Surrogate-model predictions

1. HfB2(11-20) (P6/mmm)/AlGa3N4(010) (Cm) [wurtzite (11-20)] junction: ML-r²SCAN+rVV10 (remark: this method failed a lab check: work of separation) work of separation 2.79 J/m²